- Sc2Be8V2As5N5 in P6/mmm: ML-r2SCAN shear modulus μ 86 GPa
- Ag3Sb/β-Ga2O3 (-201) interface: ML-r2SCAN energy per unit interface area 1.14 J m-2